These calculated values have been blurred a little, so none is exact

When the nearest-neighbour pair of a vacancy left by a missing As atom and the Si-on-Al substitution in zinc-blende AlAs (F-43m) is calculated with approximate HSE06 (remark: Si_Al–v_As(-2) can rearrange into a lower defect; Si_Al–v_As can rearrange into a lower defect; at or just beyond a band edge in HSE06), the transition level above valence band (-1/-2) is 2.29 eV.